Estimates, from a fitted model

Columns: ML-estimated band gap [electron volts]; ML-estimated shear modulus μ [GPa]; ML-estimated Debye θ [kelvins]; ML-estimated thermal conductivity [W/(m K)]
C2/c Pr0.08Nd0.92NbO4 = 4.61 54 402 2.55
RuTe0.0588S1.9012 = 1.34 130 526 14.8
R-3 Cr2Se3O12 = 2.83 38 415 5.1
GaAg3GeTe3S2 = 1.03 14 174 0.371
Zn1.02Co0.15Cu1.95Si0.2Ge0.77Se4 = 1.51 28 267 2.20
K2SnP2 = 1.63 11 220 1.67
Ag2Mo4S6O19 = 2.17 19 287 1.64
Se0.91Te0.09 = 1.67 11 156 0.99
Cs3Ta2S9 = 2.37 7.1 142 0.87
In0.65Ga1.35HgSe4 = 1.82 19 193 0.98
LiGa0.38Al0.62S2 = 4.29 23 386 5.8
RbGeSe6 = 1.92 10 165 0.62
VCa2Bi0.6Al0.4O6 = 2.95 36 402 1.88
Na2ZnGe3Se4S4 = 2.70 13 212 1.00
LiIn0.9Sc0.1I4O12 = 4.21 19 242 1.17
BiP5O14 = 4.89 35 412 2.20
Er4Ti(SO)4 = 0.97 49 328 1.75
Ga0.73P0.7S0.27Zn0.3 = 2.34 48 397 12.3
As8Eu2MgZn9 = 0.91 33 266 1.82
VAg2I2.88Br0.12O11 = 2.44 16 225 0.69
Li2Nd2Ti3O10 = 3.53 75 538 1.91
Li0.22Zn0.78Ge1.2Ga0.8N3 = 3.18 100 591 12.9
KLu0.05Au0.95I4O12 = 2.64 14 205 1.08
Tl0.14Pb0.86Te = 0.27 22 158 1.00